Note: every value here is a machine-learned estimate of the named method's result; none was calculated or measured. Some random noise has been added.

When the Pd(111)/SrSnO₃(001) junction incorporating 7.6e14 atoms/cm² of O (remark: this method failed a lab check: a work of adhesion's change between two substrates) is treated with ML-predicted r²SCAN+rVV10, the relaxed work of adhesion is about 1.14 J/m^2.
The ML-predicted r2SCAN meta-GGA data give the film-substrate work of separation (including relaxation, with the impurity remaining on the surface where it is more stable) for Au(001) bonded to ReB₂(10-10) with 12.3 atoms of C per square nanometre in between (remark: not checked against measurements) as about 0.86 J/m^2.
In the ML-predicted HSE06 hybrid DFT description of a Zr–H defect pair (Zr_{i}–H_{i}) in 2H-WS2, the association energy for neutral defects (> 0 is attractive) is 1.1 eV.
Entry for cobalt incorporated on the germanium sublattice complexed with aluminum incorporated on the germanium sublattice in zinc blende SiGe (an ordered alloy): ML-predicted HSE06 hybrid DFT association energy (neutral defects, positive means attraction) = about 0.17 eV.
ML-predicted HSE06 hybrid DFT | P on O's site next to interstitial F in β-Ga2O3 (C2/m) | binding energy of the complex (> 0 is attractive) for neutral pair from neutral constituents | about 2.00 eV
Within the ML-predicted r2SCAN meta-GGA approximation, the segregation energy (dopant energy at the best interface site minus that inside the semiconductor) for substitutional In at the buried interface of Ir (fcc)-covered Si(110) (remark: an idealized interface) takes the value -2.2 eV.
What does ML-predicted HSE06 hybrid DFT give for the binding energy of the added interstitial of α-Ge containing a single W interstitial attached to a single CV defect (remark: all defects neutral)? about 4.74 eV.
This section concerns one Na atom in an interstitial position trapped by a dopant-vacancy complex of composition Mg4V in Ge, whose interstitial trapping energy (energy before capture minus energy after, neutral charge states throughout) in ML-predicted HSE06 hybrid DFT is 1.0 eV.
The entry for the Pd/Si(111) heterointerface hosting Al substituting for Si (remark: an idealized interface) records the ML-predicted r2SCAN meta-GGA segregation energy (negative when the best interface site is more stable than a site inside the semiconductor) as -1.35 eV.
The interface segregation energy (referenced to the dopant inside the semiconductor, negative if the best interface site attracts it) obtained with ML-predicted r2SCAN meta-GGA for a substitutional Sn atom at the interface that Si(001) forms with PtGe₂ (remark: an idealized interface) is about -0.79 eV.
In the ML-predicted HSE06 hybrid DFT description of a Ru–Fe defect pair (Ru$_{Si}$–Fe$_{Si}$) in Si-I, the binding energy (positive if they attract) (between neutral defects) is 0.81 eV.
Using ML-predicted HSE06 hybrid DFT, we find that the binding energy (neutral defects, isolated defects minus complex) for Bi on Te's site next to Cl on Te's site in zinc-blende CdTe (F-43m) is about 1.4 eV.
With the ML-predicted HSE06 hybrid DFT functional, the total neutral-cluster binding energy for a dopant-vacancy complex of composition TeSV in diamond-cubic Ge (Fd-3m) works out to 5.00 eV.
Entry for a pair made of the Mn interstitial and Ga incorporated on the Ge sublattice in zinc-blende SiGe (F-43m, ordered alloy): ML-predicted HSE06 hybrid DFT binding energy Eb (neutral pair from neutral constituents, energy cost of separating the pair) = 1.4 eV.
ML-predicted HSE06 hybrid DFT predicts the pair binding energy (neutral defects, positive means attraction) for interstitial Cu next to interstitial O in rutile GeO2 (P42/mnm) to be about 2.2 eV.
Based on ML-predicted r2SCAN meta-GGA, the segregation energy per atom (most stable interface position minus a position inside the semiconductor) for As at a site normally held by Ge at the interface of Ge(001) with an overlayer of Pb (remark: an idealized interface) is estimated at about -1.28 eV.
For CuAu(101) bonded to Cu₂O(111) with F at a dose of 1.2e15 cm^-2 in between (remark: this method failed a lab check: a work of adhesion's change between two substrates), the relaxed work of separation (impurity left on the energetically preferred surface) expected from ML-predicted r²SCAN+rVV10 is 1.5 J/m^2.
Within ML-predicted r2SCAN meta-GGA, the relaxed separation energy per unit area for Ta₂C(01-11) coated with Ce(001), with Zr at 4.8 atoms per nm² at the boundary (remark: not checked against measurements) comes to about 2.6 J/m^2.
